{"formula": "Ba2InGa6Cu2Au5", "sg": "I4/mmm, tetragonal", "xc": "ML-r²SCAN", "sunlight absorbed by an opaque piece [%]": 31}
{"formula": "Nb4CoN2S", "sg": "P-6m2", "xc": "ML-r²SCAN", "reflectance (650 nm) [%]": 58}
{"formula": "MnZnP", "sg": "Pnma", "xc": "ML-r²SCAN", "Poisson ratio": 0.22}
{"formula": "sodium orthogermanate", "sg": "P-1, triclinic", "xc": "ML-r²SCAN", "electron polaron mass [m_e]": 0.7}
{"formula": "amorphous Fe85N3B5Ni7", "xc": "ML-r²SCAN", "remark": "a learned potential made the glass", "mean bond length [Å]": 2.54}
{"formula": "CsNaLaNbO5", "sg": "P4/nmm, tetragonal", "xc": "ML-HSE06", "predicted band gap with spin-orbit coupling [eV]": 4.9}
{"formula": "Al6Ge4IrRu7", "sg": "Cmc21, orthorhombic", "xc": "ML-r²SCAN", "reflectance (550 nm) [%]": 43}
{"formula": "Ca2Mg(AlO3)2", "sg": "C2/m, monoclinic", "xc": "ML-r²SCAN shifted to the HSE06 gap", "onset of direct absorption at 1 per μm [eV]": 6.5}
{"formula": "melt-quenched amorphous 63.9TiO2·27.9In2O3·8.2B2O3", "xc": "ML-r²SCAN with HSE06's shift", "remark": "a learned potential made the glass; this method failed a lab check", "refractive index at 633 nm": 2.16}
{"formula": "Sc2Cr2In", "sg": "Immm", "xc": "ML-r²SCAN", "interband ε2 (1 eV)": 30}
{"formula": "As2Se2S", "sg": "R-3m", "case": "(0001) surface, from the bulk band edges", "xc": "ML-r²SCAN+rVV10", "electron affinity [eV]": 4.6}
{"formula": "Mg4VRh5", "sg": "P4/mmm, tetragonal", "xc": "ML-r²SCAN", "spin polarisation of current [%]": -12}
{"formula": "CsKRb3Na3Au8O8", "sg": "P42/nnm", "xc": "ML-r²SCAN+rVV10", "electron density of states mass [m_e]": 1.4}
{"formula": "CoTeF4", "sg": "P21/c, monoclinic", "xc": "ML-r²SCAN+U", "largest atomic moment [μB]": 2.6}
{"formula": "KInSeH6", "sg": "P312", "xc": "ML-r²SCAN", "distance to the next conduction band [eV]": 2.4}
{"formula": "Fr2RbLaF6", "sg": "P21/c, monoclinic", "xc": "ML-r²SCAN", "distance to the next conduction band [eV]": 0.9}
{"formula": "Fr3Ce(PO4)2", "sg": "P-3m1, trigonal", "xc": "ML-r²SCAN+U", "distance to the next valence band of its spin [eV]": 2.04}
{"formula": "Cs2MoI4F2", "sg": "C2/m, monoclinic", "xc": "ML-r²SCAN+U+rVV10", "distance to the next conduction band of its spin [eV]": 1.1}
{"formula": "ErAl6Cu3Ni3", "sg": "P4/n", "xc": "ML-r²SCAN", "interband ε2 (0.5 eV)": 74}
{"formula": "MgMo2O4", "sg": "R3m", "xc": "ML-r²SCAN+U", "hydrostatic bulk modulus [GPa]": 159}
{"formula": "Y3Ag2Au", "sg": "P-3m1", "xc": "ML-r²SCAN", "elastic constant (C11) [GPa]": 123}
{"formula": "NaPaAs2", "sg": "R-3m, rhombohedral", "xc": "ML-r²SCAN+rVV10 shifted to the HSE06 gap", "birefringence at long wavelengths": 0.7}
{"formula": "AgVRu2", "sg": "P4/mmm, tetragonal", "xc": "ML-r²SCAN", "reflectance (650 nm) [%]": 68}
{"formula": "Na2Sr2PaAgSe6", "sg": "C2/m", "xc": "ML-r²SCAN+rVV10 shifted to the HSE06 gap", "birefringence at 589 nm": 0.20}